# ML estimates for real and hypothetical materials (not first-principles results)

ML-r2SCAN run on HfSeO5 (space group C2/c), evaluated at temperature T = 300 K finished: phonon frequency at which cumulative κ_lat reaches 50% of the total = 68.6 cm^-1
ML-r2SCAN+rVV10 run on Ba4SnP4 (space group P-43n), at 300 K finished: phonon frequency at which cumulative κ_lat reaches 50% of the total = 25.6 cm^-1
ML-r2SCAN run on NaDyO2 (space group Pnma), evaluated at temperature T = 300 K finished: phonon frequency at which cumulative κ_lat reaches 50% of the total = 62.4 cm^-1
ML-r2SCAN run on Gd2GaSbO7 (space group Imma), evaluated at temperature T = 300 K finished: phonon frequency at which cumulative κ_lat reaches 50% of the total = 56.9 cm^-1